Estimates for ideal, clean interfaces

Within surrogate r2SCAN+rVV10, a WS2(0001)/NdBO3(011) junction is found to have an interfacial work of separation of 0.4 J/m2.

a Ni3N(10-11)/ZnF2(101) junction was studied in surrogate r2SCAN+rVV10 (remark: this method failed a lab check: work of separation), where its interfacial work of separation equals 1.31 J/m2.

Within surrogate r2SCAN+rVV10, a Se(10-10)/LaOBr(001) junction is found to have an interfacial work of separation of 0.21 J/m2.

I4/mmm ZrH2(112) on P63/m Nb3S4(10-10) was studied in surrogate r2SCAN+rVV10, where its interfacial work of separation equals 2.56 J/m2.